Estimates, from a fitted model

Table. ML-estimated band gap [eV].
TlAuBr3 | 1.32
NdNiTeO | 1.01
Tl3Se3Te10 | 0.63
CaNb2P2S11 | 1.84
Na4Ga5FeS12 | 2.44
Al0.2B0.8N [F-43m] | 5.84
CuIn3P2Se2 [P-4m2] | 0.95
strontium magnesium arsenide SrMg2As2 | 1.69
calcium lanthanum silver sulfide CaLaAgS3 | 2.74
rubidium aluminum gallium sulfide RbAl0.97Ga0.03S2 | 4.35
NaSc(WO4)2 | 4.15
Si2P2S | 2.00
Cs3Sb0.51Bi1.49Cl9 | 2.90
thallium bismuth oxide Tl9Bi13O24 | 2.19
Cl1.88N0.12O11Sb2Se | 3.99
DySBr | 3.58